| Formula | Symmetry | Functional | Result |
|---|---|---|---|
| intermetallic NbWFe$_{4}$ | P6$_{3}$mc | ML-DFT (r2SCAN) | ω$_{p}$ 2.75 eV |
| film of ScPd$_{2}$Ga on ZnTe(001) | - | ML-DFT (r2SCAN) | interfacial energy σ 0.31 J m⁻² |